Estimates, from a fitted model

Table 1. Selected properties of Li2ZnSiSe4 (space group Pc). ML-estimated band gap energy: 3.1 electron volts